Estimates, from a fitted model

Columns: ML-estimated band gap [electronvolts]; ML-estimated characteristic Debye temperature [K]
KSrBr₃ is 6.21 160
Zn₂NF (Fm3̄m, cubic) is 3.33 400
Ti₁.₉Zr₀.₁O₃ is 0.31 650
In0.97Ni0.03TaO4 is 4.67 450
Ba₀.₀₄Sr₁.₉₆ZnWO₆ (I4/m, tetragonal) is 3.65 360
RbAlSe₂ (C2/c, monoclinic) is 3.50 160
AgC₂I₂F₃ is 3.04 110
ZnMoAs₂O₇ is 3.33 280
Ca₃B₂(SiO₄)₃ is 7.58 740
CsLaSe2 is 3.20 190
CaTa₂V₂O₁₁ is 2.61 390
Te0.76Se0.24 is 0.65 150
PbS₀.₄Se₀.₆ is 0.27 170
P₀.₈As₁.₂Pd₃S₈ is 1.85 190
CsCd4Ga5Se12 is 2.28 190
La₂GaCoS₆ is 1.32 290
BaCoSi₄N₇ is 3.13 650
KBiSb₂Te₅ is 0.35 160
H₂PrN₅O₁₅ is 4.74 260
RbLaHgSe₃ is 2.47 160
Sr₂Sb₂Se₂.₈₅S₀.₁₅O₂ is 1.68 210
Ba₂Zn₀.₉₄Co₀.₀₆S₃ is 2.72 250
Y2Pb2O7 is 2.79 410
Mo₅Pb₆N₁₆ is 1.52 260
Sr(GaS₂)₂ is 3.98 290
RbBaAsS₄ (Pnma, orthorhombic) is 2.90 190
K₂WS₄ is 2.51 170
Ca₃N₀.₁Sb₁.₉ is 1.20 250
Bi6Te5O10 is 1.09 200
KP₄Ag₁₁O₁₆ is 2.67 220
Sr₀.₉₅Ti₀.₉₄Ba₀.₀₆O₃ is 3.27 500
Cs₂LiNbTe₄ is 1.67 110